ML-r²SCAN+rVV10 with HSE06 band edges predicts that BN(100) (F4̄3m) with a TiAlN₂(001) (P4/mmm) [rock salt (100)] overlayer, coincidence cell 2 (remark: this method failed a lab check) has a Schottky barrier height for electrons of 2.6 eV.

ML-r²SCAN gives Ba2 Bi1 O6 Tm1 in P1̄, triclinic a hole mass of 2.6 mₑ.

ML-r²SCAN+rVV10 gives a neutral vacant tellurium site in Ag2 Al2 In3 Li3 Te10 in P2₁2₁2₁, orthorhombic (Te-rich) a formation enthalpy of 1.9 eV.

ML-r²SCAN+rVV10 predicts that the HfN(100)/1L-BiOBr junction has a Wad (unrelaxed) of 1.0 J/m^2.